Surrogate-model predictions

1. tetragonal Hf₃Te₂(001)/tetragonal BaO₂(110) interface: ML-estimated r²SCAN+rVV10 (remark: this method failed a lab check: work of separation) work of separation 0.33 J/m²
2. TiAl3-type NbGa₃(001)/rhombohedral LaCuO₂(01-12) interface: ML-estimated r²SCAN+rVV10 (remark: this method failed a lab check: work of separation) work of separation 1.24 J/m²
3. CuAu-type NbIr(100)/tetragonal CdZnTe₂(100) [zincblende (110)] interface: ML-estimated r²SCAN+rVV10 (remark: this method failed a lab check: work of separation) work of separation 1.97 J/m²
4. Fd-3m YRh2(100) on P63/mmc Co(0001): ML-estimated r²SCAN+rVV10 work of separation 3.33 J/m²
5. hexagonal InGaO₃(10-10)/monoclinic HgCdO₂(010) interface: ML-estimated r²SCAN+rVV10 work of separation 0.97 J/m²
6. tetragonal Ti₂N(110)/cubic Ge(111) interface: ML-estimated r²SCAN+rVV10 (remark: this method failed a lab check: work of separation) work of separation 3.59 J/m²
7. WC-type ZrTe(10-10)/cubic LuS(100) interface: ML-estimated r²SCAN+rVV10 work of separation 1.18 J/m²
8. Fm-3m InTe(111) on Fm-3m Pt(110): ML-estimated r²SCAN+rVV10 work of separation 2.92 J/m²
9. tetragonal Cu₂ZnGeSe₄(001)/monoclinic InGa₃N₄(010) [wurtzite (11-20)] interface: ML-estimated r²SCAN+rVV10 work of separation 1.14 J/m²
10. orthorhombic ScGe(001)/cubic V₃Sb(110) interface: ML-estimated r²SCAN+rVV10 work of separation 3.59 J/m²
11. face-centered cubic Pt(110)/rhombohedral BaSiF₆(10-10) interface: ML-estimated r²SCAN+rVV10 (remark: this method failed a lab check: work of separation) work of separation 0.35 J/m²
12. cubic LaH₂(110)/hexagonal Al₅C₃N(0001) interface: ML-estimated r²SCAN+rVV10 (remark: this method failed a lab check: work of separation) work of separation 1.04 J/m²
13. NaCl-type PaN(111)/antifluorite Rh₂P(111) interface: ML-estimated r²SCAN+rVV10 work of separation 4.19 J/m²
14. Fm-3m CaSe(100) on I4/m Ba2CaWO6(110): ML-estimated r²SCAN+rVV10 work of separation 1.19 J/m²
15. Im-3m Na(110) on P6/mmm BaAg5(0001): ML-estimated r²SCAN+rVV10 work of separation 1.14 J/m²
16. orthorhombic Ru₅Si₃(010)/full-Heusler Co₂MnAl(100) interface: ML-estimated r²SCAN+rVV10 work of separation 4.45 J/m²
17. TaN(10-10) [P-62m]/hexagonal Re(10-11) interface: ML-estimated r²SCAN+rVV10 work of separation 4.69 J/m²
18. P6/mmm BaAg5(0001) on I4/mcm Ta2Si(112): ML-estimated r²SCAN+rVV10 work of separation 2.54 J/m²
19. Pnma IrGe(001) on Fm-3m RbI(100): ML-estimated r²SCAN+rVV10 (remark: this method failed a lab check: work of separation) work of separation 0.43 J/m²
20. orthorhombic Zr₂Se(100)/TiSi₂(021) [Cmcm] interface: ML-estimated r²SCAN+rVV10 work of separation 2.34 J/m²
21. rhombohedral Zr₃O(10-11)/orthorhombic RuB₂(100) interface: ML-estimated r²SCAN+rVV10 work of separation 4.27 J/m²
22. tetragonal Nb₄O₅(100)/cubic ScAuSn(100) interface: ML-estimated r²SCAN+rVV10 (remark: this method failed a lab check: work of separation) work of separation 2.35 J/m²
23. α-Tl(10-11)/cubic ZrO₂(110) interface: ML-estimated r²SCAN+rVV10 (remark: this method failed a lab check: work of separation) work of separation 0.59 J/m²
24. monoclinic TaSb₂(10-1)/rhombohedral Bi(01-12) interface: ML-estimated r²SCAN+rVV10 work of separation 0.54 J/m²
25. cubic MgAu(100)/hexagonal AlN(11-20) interface: ML-estimated r²SCAN+rVV10 (remark: this method failed a lab check: work of separation) work of separation 1.71 J/m²
26. A15 Nb₃Au(100)/tetragonal Nb₃Si(100) interface: ML-estimated r²SCAN+rVV10 work of separation 4.8 J/m²
27. tetragonal TaO₂(100)/tetragonal LaOF(001) interface: ML-estimated r²SCAN+rVV10 (remark: this method failed a lab check: work of separation) work of separation 1.86 J/m²
28. Pm-3m PrMg(100) on Pnma GeSe(100): ML-estimated r²SCAN+rVV10 (remark: this method failed a lab check: work of separation) work of separation 2.18 J/m²
29. cubic CoSi₂(111)/rhombohedral NaScO₂(10-14) interface: ML-estimated r²SCAN+rVV10 (remark: this method failed a lab check: work of separation) work of separation 1.01 J/m²
30. I4/mcm Ir3Si(110) on I4/mcm Cr5B3(001): ML-estimated r²SCAN+rVV10 work of separation 6.84 J/m²
31. B2 HoHg(100)/α-NdB₃O₆(10-1) interface: ML-estimated r²SCAN+rVV10 (remark: this method failed a lab check: work of separation) work of separation 1.79 J/m²
32. R-3m PtCoO2(0001) on Fm-3m AgBr(100): ML-estimated r²SCAN+rVV10 (remark: this method failed a lab check: work of separation) work of separation 2.24 J/m²